Surrogate-model predictions

ML-estimated r2SCAN+rVV10 run on NbIr(110) deposited on zinc indium selenide (001) (remark: this method failed a lab check: work of separation) finished: work of separation per unit area = 2.68 J/m²
ML-estimated r2SCAN+rVV10 run on Ni2In3(0001) deposited on SrGeTeO6(11-22) (remark: this method failed a lab check: work of separation) finished: work of separation per unit area = 1.56 J/m²
ML-estimated r2SCAN+rVV10 run on tetragonal lead titanate (100) deposited on Bi2Te2Se(0001) finished: work of separation per unit area = 0.38 J/m²
ML-estimated r2SCAN+rVV10 run on lanthanum dihydride (111) deposited on Hf2Ge(112) finished: work of separation per unit area = 2 J/m²